compound  space group  system  theory  remark  result
glassy 80Ta₂O₅-20Nb₂O₅ (mol%)  -  -  ML-r2SCAN with HSE06's shift  a learned potential made the glass; this method failed a lab check  predicted Tauc gap 4.4 eV
ScMo2Pd2  P4/mbm  -  ML-r²SCAN  -  shear modulus 65 GPa
Ni(100)/monolayer PtS₂  -  -  ML-r2SCAN+rVV10  -  unrelaxed work of separation 2.1 J/m²
Ni₃Au₄(1 0 5) slab  I4/mmm  -  ML-RPBE  -  surface energy 0.8 J/m2
Zr₅SiBi₃  P6₃/mcm  -  ML-r²SCAN  -  phonon-limited resistivity at 300 K 71 μΩ cm
PtTe₂/monolayer WSSe (S side down)  -  -  ML-r2SCAN+rVV10  -  unrelaxed work of separation 0.3 J/m²
R32 Ni3Se2(10-11) on P-3m1 HfSe2(0001)  -  -  ML-r2SCAN+rVV10 with HSE06 band edges  this method failed a lab check  electron barrier 0.2 eV
Cd gate on HfO₂, with 2 interfacial O atoms per nm²  -  -  ML-r²SCAN  a learned potential made the glass; this method failed a lab check  effective work function 4.6 eV
NaZnSBr  Pca21  -  ML-r2SCAN+rVV10  -  predicted band gap 3.2 eV
AlNbO₄(110) [C2/m] contacted by YSi₂(101̄0) [P6/mmm]  -  -  ML-r2SCAN+rVV10 with HSE06 band edges  this method failed a lab check  electron barrier 0.9 eV
Ti₈OV₃(1 2 0) slab  P2/m  -  ML-r²SCAN  -  work function 3.8 eV
La₃Si₆N₁₁  P4bm  -  ML-r²SCAN  without LO-TO splitting  highest zone-center phonon frequency 1134 cm-1
CaYMgCu₁₀Au  P4/nmm  -  ML-r²SCAN  -  formation energy -0.1 eV/atom
CaPdC  P4₂/mnm  interstitial In atom  an ML model of the study of a defect (r2SCAN, against HSE06's band edges)  further charges may be stable  defect's formation energy in mid-gap, under the growth that favours it 2.7 eV
Be₂ZnGe₃As₃P₃(0 1 0) slab  Cm  from the bulk band edges  ML-HSE06  -  ionization energy 5.3 eV
AlNb₃O₉  P2₁/m  -  ML-r2SCAN+rVV10  -  formation energy -2.9 eV/atom